Surrogate-model predictions

surrogate hybrid DFT (HSE06) run on baddeleyite-type hafnium(IV) oxide, Li–Te defect pair (Li_i–Te_O) finished: E_bind for Te_O⁴⁺ + Li_i¹⁺ ⇌ (Te_O–Li_i)⁵⁺ (positive if bound) = -0.4 eV
ML-predicted hybrid DFT (HSE06) run on 4H-SiC (P63mc), Pd on C's site next to interstitial Li finished: E_bind for Fermi energy at mid-gap (positive if bound) = 0.88 eV
estimated hybrid DFT (HSE06) run on alpha-quartz SiO2 (P3221), O on Si's site next to a vacancy of Si finished: E_bind for Fermi energy at the conduction band edge (positive if bound) = -3.63 eV
estimated hybrid DFT (HSE06) run on InGaZnO4 (indium gallium zinc oxide) (P2/m, No. 10), Mg–Lu defect pair (Mg_Ga–Lu_Ga), ordered alloy phase finished: E_bind for Lu_Ga⁰ + Mg_Ga⁰ ⇌ (Lu_Ga–Mg_Ga)⁰ (positive if bound) = 0.21 eV